Assume the ML-estimated volume per atom of Mn3Li2As4O12 [Aea2] is 13.1 Å³.